Estimated by a model fitted to DFT

I4/mcm Ta<sub>2</sub>Si (101) grown on P4<sub>2</sub>/mnm ZnF<sub>2</sub> (110)
functional: estimated r2SCAN+rVV10
remark: this method failed a lab check: work of separation
work of separation per unit area: 1.25 J/m^2

Fm-3m Ag(100) on I4/mmm TaNi2(110)
functional: estimated r2SCAN+rVV10
work of separation per unit area: 2.88 J/m^2

I4<sub>1</sub>/amd Sn (100) grown on C2/m AlWO<sub>4</sub> (20-1)
functional: estimated r2SCAN+rVV10
remark: this method failed a lab check: work of separation
work of separation per unit area: 0.73 J/m^2

Pm-3n Nb<sub>3</sub>Au (100) grown on P6<sub>3</sub>/mmc MoS<sub>2</sub> (0001)
functional: estimated r2SCAN+rVV10
remark: this method failed a lab check: work of separation
work of separation per unit area: 1.46 J/m^2